Machine-learning estimates, not calculations

| compound | symmetry | case | theory | binding energy of the pair in charge state +2 [eV] |
|---|---|---|---|---|
| monoclinic HfO2 | P21/c | nearest-neighbour pair of the K interstitial and a single Be atom replacing Hf | ML-estimated HSE06 | 1.04 |